Properties predicted by machine learning for materials that may not exist

With ML-r²SCAN+rVV10, we obtain for the (001) surface of B19 Mg$_{0.5}$Cd$_{0.5}$ an electron work function of 3.99 eV.

Calculations on Ti$_{2}$AlN(0001)/Au$_{2}$O$_{3}$(010) with ML-r²SCAN+rVV10 with HSE06 band edges (remark: this method failed a lab check) yield a barrier height Φ$_{Bn}$ of 1.31 eV.

Calculations on tetragonal La$_{2}$Mn$_{4}$P$_{3}$ (I$\bar{4}$m2) with ML-DFT (r2SCAN) yield an ω$_{p}$ of 1.51 eV.

With ML-DFT (r2SCAN), we obtain for monoclinic Ac$_{2}$GeO$_{5}$ (C2/c) an ε$_{s}$ of 14.1.

With ML-r²SCAN with HSE06's shift, we obtain for a-Te-Ga-Se (30 at.% Ga and 25 at.% Se, balance Te) (remark: a learned potential made the glass; this method failed a lab check) an estimated E$_{g}$ (Tauc) of 0.89 eV.

Calculations on the (11$\bar{1}$) surface of monoclinic Hf$_{7}$Ta$_{6}$Mn$_{12}$Be$_{3}$Ru$_{14}$ (P2) with ML-DFT (r2SCAN) yield an electron work function of 4.04 eV.

With an ML model of a dielectric-dependent hybrid + SOC, we obtain for LaGa$_{x}$Sc$_{1-x}$O$_{3}$ (x = 0.75)/LaScO$_{3}$ on a (001) Ca$_{0.5}$Pb$_{0.5}$HfO$_{3}$ substrate (remark: this method failed a lab check) a VBM of the first layer relative to the second layer of 0.02 eV.

With ML-r²SCAN+rVV10, we obtain for a neutral vacant magnesium site in tetragonal CuMg$_{2}$GaTe$_{4}$ (I$\bar{4}$2m) (Mg-rich growth conditions) a defect formation energy of 3.05 eV.

Calculations on a neutral vacant selenium site in monoclinic In$_{3}$Te$_{2}$Au$_{3}$Se$_{6}$ (C2/m) (Se-rich growth conditions) with ML-DFT (r2SCAN) yield a defect formation energy of 0.98 eV.

Calculations on Sc6IrCu2 (Immm) with ML-r²SCAN, quasi-harmonic to first order yield a r²SCAN orientation-averaged coefficient of linear thermal expansion at 300 K of 11.1 ppm/°C.

Calculations on triclinic Y$_{3}$Ta$_{2}$BiBr$_{6}$O$_{6}$F$_{4}$ (P$\bar{1}$) with ML-r²SCAN+rVV10 yield an electron band mass of 2.8 mₑ.

Calculations on a neutral vacant cobalt site in monoclinic Co$_{3}$Zn$_{2}$Ge (C2/m) (Co-rich growth conditions) with ML-DFT (r2SCAN) yield a defect formation energy of 0.28 eV.

Calculations on orthorhombic La$_{4}$Bi$_{3}$Se (Cmmm) with ML-DFT (r2SCAN) yield a bulk resistivity at room temperature of 34.1 micro-ohm cm.

With ML-DFT (r2SCAN), we obtain for the (010) surface of triclinic ScAl$_{7}$V$_{24}$O$_{72}$ (P$\bar{1}$) an IP of 8.35 eV.

With ML-r²SCAN+rVV10 with HSE06 band edges, we obtain for CoSn$_{2}$(101)/BaO$_{2}$H$_{2}$(001) (remark: this method failed a lab check) a barrier height Φ$_{Bn}$ of 3.19 eV.

With ML-r²SCAN+rVV10, we obtain for cubic Bi$_{2}$S (F$\bar{4}$3m) (remark: without LO-TO splitting) a highest phonon wavenumber at q = 0 (without LO–TO splitting) of 199 cm⁻¹.